Surrogate-model predictions

According to ML-r2SCAN+rVV10, Bi₂GeTe₄(0001) with a FeNi₃(111) overlayer (remark: this method failed a lab check: work of separation) has a work of separation of 1.5 J/m².
At the ML-r2SCAN+rVV10 level, RhTe(101̄0) with a MgAg(100) overlayer shows a work of separation of 1.5 J/m².
At the ML-r2SCAN+rVV10 level, VRh₃(100) with a TiIr₃(110) overlayer shows a work of separation of 5.5 J/m².
At the ML-r2SCAN+rVV10 level, Immm CsS(101) on Pbca HfO2(011) shows a work of separation of 0.7 J/m².
At the ML-r2SCAN+rVV10 level, BeO(101̄0) with a K₂O(111) overlayer shows a work of separation of 0.4 J/m².
At the ML-r2SCAN+rVV10 level, Os(0001) on B-ended MgB2(10−14) (aluminium diboride structure) (remark: this method has passed no lab check, and failed one on pairs that react) shows a work of separation of 3.6 J/m².
At the ML-r2SCAN+rVV10 level, Fm-3m Co2MnAl(100) on Pbam Ca2SnO4(010) (remark: this method failed a lab check: work of separation) shows a work of separation of 2.8 J/m².
At the ML-r2SCAN+rVV10 level, K₂SnCl₆(111) with a RbLuSe₂(0001) overlayer shows a work of separation of 0.3 J/m².
At the ML-r2SCAN+rVV10 level, Pm-3m FeNi3(111) on Pm-3m LaPd3(110) shows a work of separation of 3.3 J/m².
At the ML-r2SCAN+rVV10 level, ZrN(100) with a Nb₂B₃(010) overlayer shows a work of separation of 5.3 J/m².
According to ML-r2SCAN+rVV10, BaO₂(001) with a Pd₇Se₂(001) overlayer (remark: this method failed a lab check: work of separation) has a work of separation of 0.7 J/m².
At the ML-r2SCAN+rVV10 level, CoSi(100) with a Sc₃InN(110) overlayer shows a work of separation of 2.8 J/m².
According to ML-r2SCAN+rVV10, CdAs₂(100) with a Nb₂AlC(0001) overlayer (remark: this method failed a lab check: work of separation) has a work of separation of 3.2 J/m².
According to ML-r2SCAN+rVV10, SrCaSi(001) with a PdHg(101) overlayer (remark: this method failed a lab check: work of separation) has a work of separation of 1.6 J/m².
At the ML-r2SCAN+rVV10 level, ZnTe(100) with a LuRh₂(100) overlayer (remark: this method failed a lab check: work of separation) shows a work of separation of 1.9 J/m².
At the ML-r2SCAN+rVV10 level, HfB₁₂(111) with a Cu₃Al(100) overlayer shows a work of separation of 4.1 J/m².
According to ML-r2SCAN+rVV10, Si(110) with a BaMoO₃(110) overlayer (remark: this method failed a lab check: work of separation) has a work of separation of 2 J/m².
According to ML-r2SCAN+rVV10, PbO(100) with a SrCu₂O₂(100) overlayer has a work of separation of 0.6 J/m².
At the ML-r2SCAN+rVV10 level, ZrN(100) with a Fe₂B(001) overlayer shows a work of separation of 2.6 J/m².
According to ML-r2SCAN+rVV10, RbAlF₄(001) with a Ca₃VN₃(100) overlayer has a work of separation of 0.4 J/m².
According to ML-r2SCAN+rVV10, Pnma HfSi(210) on P-421m AgYTe2(001) (remark: this method failed a lab check: work of separation) has a work of separation of 0.9 J/m².
According to ML-r2SCAN+rVV10, NbFeSb(110) with a Ta(100) overlayer (remark: this method failed a lab check: work of separation) has a work of separation of 3.4 J/m².
According to ML-r2SCAN+rVV10, P6/mmm HfB2(11-20) on Pm-3m CoGa(111) has a work of separation of 4.5 J/m².
According to ML-r2SCAN+rVV10, Rb₂SnCl₆(100) with a TiSi(210) overlayer (remark: this method failed a lab check: work of separation) has a work of separation of 0.4 J/m².